Na2UPuTe4 [P2/m] was studied in ML-r2SCAN+rVV10, where its predicted band gap with spin-orbit coupling equals 0.02 eV.
Within ML-r2SCAN, monoclinic Na3ZrCl7 [No. 8] is found to have a strongest infrared line's intensity of 422 km/mol.
Within ML-r2SCAN+rVV10 and r2SCAN, orthorhombic CdAl2As2Te [No. 36] is found to have an electron polaron mass of 0.148 m_e.
Within ML-r2SCAN+rVV10, a tetragonal MoO2(100)/Zn3P2(100) junction is found to have a shortest distance across of 1.93 Å.
TmAsOSe2 [C2/m] (at 300 K) was studied in ML-r2SCAN, where its lattice thermal conductivity equals 2.24 W/(m K).
A vacant Se site in monoclinic Li2Al2SeS3 [No. 5] (under the most favorable growth conditions for the defect) was studied in ML-r2SCAN with HSE06 band edges (remark: further charges may be stable), where its formation energy with Fermi level at valence band top (charge +2) equals -2.10 eV.
Within ML-HSE06 + spin-orbit coupling, the InAlAs (In content 43.75%)–Al0.125Ga0.875As0.5P0.5 heterointerface, (001) orientation, at the in-plane lattice constant of MgS0.375Se0.625 is found to have a predicted first layer's gap of 1.64 eV.
Within ML-r2SCAN, tetragonal CaSr2Mg [No. 99] is found to have a wavelength (dip in reflectance) of 455 nm.
hexagonal InNb6Te3Se5 [No. 174] was studied in ML-r2SCAN, where its lowest plasma frequency equals 0.53 eV.
Within ML-r2SCAN + spin-orbit coupling, monoclinic Mn5H8Pb5O2 [No. 4] is found to have a valence spin splitting of 21.01 meV.
Within ML-r2SCAN+rVV10, tetragonal Ta9V3Se4S2 [No. 99] is found to have a daylight through a 10 nm film of 26.8 %.
Within ML-r2SCAN+rVV10, monoclinic Cs4La5Tl6Br15F10 [No. 11] is found to have a hole density of states mass of 4.0 m_e.
tetragonal KNa2TaO4 [No. 121] was studied in ML-r2SCAN + spin-orbit coupling, where its conduction spin splitting equals 0.0 meV.
monoclinic Ca2Ac6YScSe14 [No. 14] was studied in ML-r2SCAN, where its hole polaron mass equals 1.18 m_e.
Within ML-r2SCAN+U and HSE06, CaReF6 [R-3] is found to have a strongest infrared line's intensity of 1271 km/mol.
Within ML-r2SCAN, orthorhombic La9MgIn3Ga2Mo6 [No. 36] is found to have an interband ε2 (1.5 eV) of 30.6.
monoclinic NaIr(SeO4)2 [No. 12] was studied in ML-r2SCAN + spin-orbit coupling, where its conduction spin splitting coefficient α equals 0.0000 eV Å.
Within ML-r2SCAN, trigonal V12IrSn3 [No. 150] is found to have a reflectance (550 nm) of 59.9 %.
Within ML-r2SCAN, orthorhombic CaGa6Ni6 [No. 71] is found to have an interband ε2 (0.75 eV) of 57.
Within ML-r2SCAN, hexagonal La2Ni4CuSr3 [No. 191] is found to have a sunlight absorbed by an opaque piece of 44.2 %.
rhombohedral BaCa2Si4Ge2Pb3N12 [No. 166] was studied in ML-r2SCAN shifted to the HSE06 gap, where its birefringence at 589 nm equals 0.068.
rhombohedral Ba3Ca3Mg6In14Ag8 [No. 166] was studied in ML-r2SCAN, where its density equals 6.15 g/cm³.
orthorhombic AgC2N3 [No. 62] was studied in ML-r2SCAN, where its predicted gap slope with log volume equals 2.22 eV.
trigonal TlLaO3 [No. 156] was studied in ML-r2SCAN, where its gap slope with pressure equals 20 meV/GPa.